Estimated by a model fitted to DFT

Mo (110)–Ca-terminated CaTiO3 (010) interface | ML-estimated r2SCAN+rVV10 (remark: this method failed a lab check: a work of adhesion's change between two substrates) | W_sep 1.4 J m⁻²
AuSn (10-10) (P6_3/mmc) on LiF (100) (Fm-3m) | ML-estimated r2SCAN+rVV10 (remark: this method failed a lab check: work of separation) | W_sep 0.3 J m⁻²
Rh(001) on LaInO3(100) (orthorhombic perovskite structure) | ML-estimated r2SCAN+rVV10 (remark: this method failed a lab check: a work of adhesion's change between two substrates) | W_sep 2.1 J m⁻²
PbTi3O7 (001) (P2_1/m) on RbLaS2 (0001) (R-3m) | ML-estimated r2SCAN+rVV10 | W_sep 0.4 J m⁻²
WC (10-11) (P-6m2) on MoB2 (10-14) (R-3m) | ML-estimated r2SCAN+rVV10 | W_sep 5 J m⁻²
P21/m TaSe3(001) on I41md NbAs(001) | ML-estimated r2SCAN+rVV10 | W_sep 3.4 J m⁻²
LaRh (111) (Cmcm) on In (001) (I4/mmm) | ML-estimated r2SCAN+rVV10 | W_sep 1.9 J m⁻²
TiAl3 (112) (I4/mmm) on CuInS2 (103) (I-42d) | ML-estimated r2SCAN+rVV10 (remark: this method failed a lab check: work of separation) | W_sep 1.7 J m⁻²
TiGa3 (112) (I4/mmm) on Ca3Ti2O7 (110) (Cmc2_1) | ML-estimated r2SCAN+rVV10 (remark: this method failed a lab check: work of separation) | W_sep 1.3 J m⁻²
Rh (111)–β-gallia-type Al2O3 (100) interface | ML-estimated r2SCAN+rVV10 (remark: this method failed a lab check: a work of adhesion's change between two substrates) | W_sep 0.8 J m⁻²
Zr (10-10) (P6_3/mmc) on InAs (110) (F-43m) | ML-estimated r2SCAN+rVV10 (remark: this method failed a lab check: work of separation) | W_sep 2.7 J m⁻²
Ti2C (111) (Fd-3m) on LaPd3 (111) (Pm-3m) | ML-estimated r2SCAN+rVV10 | W_sep 3.8 J m⁻²
P63/mmc PdTe(10-10) on I4/mcm Cr5B3(101) | ML-estimated r2SCAN+rVV10 | W_sep 2.7 J m⁻²
Au (100) (Fm-3m) on HfSi (210) (Pnma) | ML-estimated r2SCAN+rVV10 | W_sep 2.7 J m⁻²
Pm-3m TiRe(110) on Immm Ti3B4(001) | ML-estimated r2SCAN+rVV10 | W_sep 4 J m⁻²
AuSn (10-10) (P6_3/mmc) on AlInAs2 (112) (P-4m2) [zincblende (110)] | ML-estimated r2SCAN+rVV10 (remark: this method failed a lab check: work of separation) | W_sep 1.3 J m⁻²
F-43m InP(110) on P2/c InNbO4(110) | ML-estimated r2SCAN+rVV10 | W_sep 0.9 J m⁻²
TaIr3 (100) (Pm-3m) on AuSn (10-10) (P6_3/mmc) | ML-estimated r2SCAN+rVV10 | W_sep 3.2 J m⁻²
LaInO3 (100) (Pnma) on AgInS2 (110) (I-42d) | ML-estimated r2SCAN+rVV10 | W_sep 1.1 J m⁻²
Ti4O5 (101) (I4/m) on YB2 (10-10) (P6/mmm) | ML-estimated r2SCAN+rVV10 | W_sep 5.1 J m⁻²
Al3Sc (111)–tetragonal zirconia-type HfO2 (101) interface | ML-estimated r2SCAN+rVV10 (remark: this method failed a lab check: a work of adhesion's change between two substrates) | W_sep 1.3 J m⁻²
La10Si8O3 (10-10) (P6/mmm) on Nb2GaC (0001) (P6_3/mmc) | ML-estimated r2SCAN+rVV10 | W_sep 3 J m⁻²
YH2 (111) (Fm-3m) on PdSi (111) (Pnma) | ML-estimated r2SCAN+rVV10 | W_sep 2 J m⁻²
Y2C3 (100) (I-43d) on MnAl (001) (P4/mmm) | ML-estimated r2SCAN+rVV10 | W_sep 2.6 J m⁻²
Im-3m Nb(110) on Fd-3m NdPt2(110) | ML-estimated r2SCAN+rVV10 | W_sep 3.9 J m⁻²
Y4C5 (010) (Pbam) on ZnS (111)A (F-43m) | ML-estimated r2SCAN+rVV10 (remark: this method failed a lab check: work of separation) | W_sep 2.3 J m⁻²
Im-3m Cs(111) on P63mc CdS(0001)B | ML-estimated r2SCAN+rVV10 (remark: this method failed a lab check: work of separation) | W_sep 1.2 J m⁻²
R-3m PtTe(0001) on Fm-3m SrTe(100) | ML-estimated r2SCAN+rVV10 (remark: this method failed a lab check: work of separation) | W_sep 0.5 J m⁻²
Ti5Si3 (10-11) (P6_3/mcm) on ScVO4 (100) (I4_1/amd) | ML-estimated r2SCAN+rVV10 (remark: this method failed a lab check: work of separation) | W_sep 2.5 J m⁻²
PdCoO2 (01-12) (R-3m) on CaSnO3 (01-12) (R-3) | ML-estimated r2SCAN+rVV10 (remark: this method failed a lab check: work of separation) | W_sep 1.4 J m⁻²
C2/m Ni3Sn4(20-1) on Pm-3m LaZn(100) | ML-estimated r2SCAN+rVV10 | W_sep 2.7 J m⁻²
Hf2Si (211) (I4/mcm) on Rh (100) (Fm-3m) | ML-estimated r2SCAN+rVV10 | W_sep 5.8 J m⁻²